These calculated values have been blurred a little, so none is exact.

For Pᵢ migration in α-quartz silica (P3₂21, trigonal, q=-1), approximate r²SCAN gives the migration barrier height along [0 0 1] as 1.20 eV.
Approximate r²SCAN puts the solute partitioning energy from silicon into Si₀.₇₅Ge₀.₂₅ for In in place of Ge or Si at the interface of Si0.75Ge0.25 on Si(001) (1.69×10¹⁴ per cm²) (remark: the alloy is an ordered stand-in) at -0.2 eV.
When aluminum-vacancy-assisted migration of aluminum-site niobium in aluminum is treated with approximate r²SCAN, the activation energy for diffusion is about 2.60 eV.
For reference, the approximate PBE0 charge-state transition level (2+/1+) referenced to the VBM for the Ge(Al)–Oᵢ complex in alpha-alumina (R3̄c, rhombohedral) is 0.93 eV.
We report the approximate r2SCAN with HSE06 band edges barrier height Φ_Bn for the In₂AsP (001)/Au₃In interface (remark: this method failed its lab check) as 0.22 eV.
The approximate HSE data give the pairing energy (positive if bound) for neutral defects for the Zn(Ga)–Zn(Ga) complex in gallium phosphide as 0.1 eV.
System: a V(O) center in bromellite (beryllium oxide) (remark: some electrons of v_O(-4) may be the host's own; v_O(-4) has rearranged away from the named sites; v_O(-4) may not be converged; the host may rearrange around v_O(-4)); functional: approximate PBE0; charge-state transition level (2-/4-) referenced to the VBM: about 9.5 eV.
Going by approximate r²SCAN, the segregation energy E_seg from the Si₀.₅Ge₀.₅ interior for H as an interstitial at the interface of Si0.5Ge0.5 on Ge(001) (0.78×10¹⁴ per cm²) (remark: the alloy is an ordered stand-in) should be 0.05 eV.
Our approximate r²SCAN estimate of the ΔE_m for 3D migration for oxygen-vacancy-assisted migration of oxygen-site sulfur in garnet YAG (Ia3̄d, cubic, q=+2) is 2.06 eV.
For monolayer HfSSe stacked on monolayer InSe, the approximate r2SCAN+rVV10 with HSE06 band edges CBO (top layer − the bottom layer) is about -0.93 eV.
